Estimates for ideal, clean interfaces

{"formula": "Re(0001) bonded to LiCl(001)", "xc": "estimated r2SCAN+rVV10", "remark": "this method failed a lab check: a work of adhesion's change between two substrates", "interfacial cleavage energy [J/m²]": 0.34}
{"formula": "TaSb2(10-1) with a CuMnAs(001) overlayer", "xc": "estimated r2SCAN+rVV10", "work of separation (WoS) [J/m²]": 1.98}
{"formula": "P63mc ZnO(0001)A on R3m ZrCl2(0001)", "xc": "estimated r2SCAN+rVV10", "work of separation (WoS) [J/m²]": 0.47}
{"formula": "ZnSnAs2(110) with a V8N(100) overlayer", "xc": "estimated r2SCAN+rVV10", "remark": "this method failed a lab check: work of separation", "work of separation (WoS) [J/m²]": 3.17}